Estimated by a model fitted to DFT

[ML-predicted DFT-HSE06] 4H-silicon carbide, germanium dopant on a silicon site complexed with an interstitial vanadium atom: pairing energy (Ge_Si[0] + vanadium_i[3+] → (Ge_Si–vanadium_i)[3+], positive = bound) = -0.02 eV
[estimated HSE06] monoclinic HfO2 (space group P21/c), P on Hf's site next to W on Hf's site (remark: shallow levels aren't counted): (+1/-1) level measured from the valence band maximum = 4.04 eV